A fitted model's guesses for materials that may not exist (not calculations).

crystal	functional	remark	predicted Tauc gap [eV]
amorphous Zr71Mg29 oxide	ML-r2SCAN with HSE06's shift	a learned potential made the glass; this method failed a lab check	5.25